## TaN(100) (Fm-3m)/FeGa3(111) (P4_2/mnm) interface
ML-r2SCAN+rVV10 results
remark: this method failed a lab check
work of separation: 2.19 J/m²